Estimates for ideal, clean interfaces

ML-predicted r2SCAN+rVV10 gives P63/mmc Ru(10-10) on I41md NbP(001) a work of separation of 5.12 J/m2.

ML-predicted r2SCAN+rVV10 gives P4/mmm TiAlN2(001) [rock salt (100)] on P4/mmm PdHg(101) a work of separation of 2.28 J/m2.

ML-predicted r2SCAN+rVV10 gives I4/mcm Pt3Ge(211) on P6/mmm LaZn5(0001) a work of separation of 3.5 J/m2.

ML-predicted r2SCAN+rVV10 gives the A15 W(100)/Sb₂S₃(100) interface (remark: this method failed a lab check: work of separation) a work of separation of 2.87 J/m2.

ML-predicted r2SCAN+rVV10 gives the V₃B₄(001)/FeAl₃Si₂(100) interface a work of separation of 3.56 J/m2.

ML-predicted r2SCAN+rVV10 predicts that CuZn(110) in contact with rhombohedral trifluoride-structured AlF₃(112̄0) (remark: this method failed a lab check: a work of adhesion's change between two substrates) has a work of separation of 0.27 J/m2.

ML-predicted r2SCAN+rVV10 predicts that the Hf₂N₂S(0001)/CaTe(100) interface has a work of separation of 0.55 J/m2.

ML-predicted r2SCAN+rVV10 predicts that Cu(001) in contact with Mo-terminated CuAl2-structured Mo₂B(001) (remark: this method has passed no lab check, and failed one on pairs that react) has a work of separation of 3.95 J/m2.

ML-predicted r2SCAN+rVV10 gives the InTe(111)/PdAs₂(111) interface a work of separation of 1.45 J/m2.

ML-predicted r2SCAN+rVV10 gives the YCu₅(0001)/PrMg(111) interface a work of separation of 2.5 J/m2.

ML-predicted r2SCAN+rVV10 gives the Hf₂Si(101)/HoRh(111) interface a work of separation of 3.87 J/m2.

ML-predicted r2SCAN+rVV10 gives the NbGe₂(0001)/YZn(100) interface a work of separation of 2.97 J/m2.